Neural-network predictions for real and hypothetical materials:

compound; functional; remark; effective work function [eV]
largely disordered InW on amorphous HfO2; ML-DFT (r2SCAN); "a learned potential made the glass; this method failed a lab check"; 3.98
crystalline TiWC2/a-ZrO2 stack; ML-DFT (r2SCAN); "a learned potential made the glass; this method failed a lab check"; 4.11
Cd3Ti/a-Al2O3 stack; ML-DFT (r2SCAN); "a learned potential made the glass; this method failed a lab check"; 3.74
GaSr/a-HfO2 stack; ML-DFT (r2SCAN); "a learned potential made the glass; this method failed a lab check"; 3.24